Right, the ML-estimated highest phonon frequency of AsFeMoO7 (P-1) is 1000 cm⁻¹.
Right, the ML-estimated forbidden gap of Al0.01Zn0.99Sb0.01Te0.99 is 2.25 electron volts.